A fitted model's guesses for possibly hypothetical materials:

1. amorphous Si0.79Sc0.15Hf0.06O0.789N0.758: ML-r2SCAN+rVV10 (remark: a learned potential made the glass) average bond length 1.817 Å
2. amorphous Mo33Ge8Sb31Te28: ML-r2SCAN+rVV10 (remark: a learned potential made the glass) average bond length 2.715 Å
3. amorphous Mo48Si52 (mass density 2.604 g cm⁻³): ML-r2SCAN+rVV10 (remark: a learned potential made the glass) average bond length 2.317 Å
4. amorphous 70.2TiO2·25.1SiO2·4.7P2O5: ML-r2SCAN+rVV10 (remark: a learned potential made the glass) average bond length 1.821 Å